| formula | functional | remark | work of separation [J/m²] |
|---|---|---|---|
| Ru(0001) on TiAl-ended Ti3AlC(001) (antiperovskite structure) | ML-r2SCAN+rVV10 | this method failed a lab check | 4.39 |
| Pb(111) in contact with TaN-ended ε-Fe2N-type Ta2N(−12−11) | ML-r2SCAN+rVV10 | this method failed a lab check | 1.93 |
| La(111) in contact with MnP-type IrSi(011) | ML-r2SCAN+rVV10 | this method failed a lab check | 3.46 |
| NiAl(110) on ZrC(001) (rock salt structure) | ML-r2SCAN+rVV10 | this method failed a lab check | 2.32 |
| Ag(001) in contact with orthorhombic perovskite-type YAlO3(001) | ML-r2SCAN+rVV10 | this method failed a lab check | 0.90 |
| Co(0001) in contact with Al-ended 211 MAX-type Nb2AlC(0001) | ML-r2SCAN+rVV10 | this method failed a lab check | 4.08 |
| CuZn(110) on TiN(110) (rock salt structure) | ML-r2SCAN+rVV10 | this method failed a lab check | 2.65 |
| TiAl(101) in contact with FeB-type TiSi(210) | ML-r2SCAN+rVV10 | this method failed a lab check | 3.11 |
| Rh(001) in contact with TiSi2(111) (C49 type) | ML-r2SCAN+rVV10 | this method failed a lab check | 5.02 |
| NiAl(110) in contact with scheelite-type CaMoO4(112) | ML-r2SCAN+rVV10 | this method failed a lab check | 0.70 |
| Zn(0001) on TaSi2(0001) (C40 structure) | ML-r2SCAN+rVV10 | this method failed a lab check | 2.34 |
| Cd(0001) in contact with anti-CdI2-type Ta2C(01−12) | ML-r2SCAN+rVV10 | this method failed a lab check | 2.52 |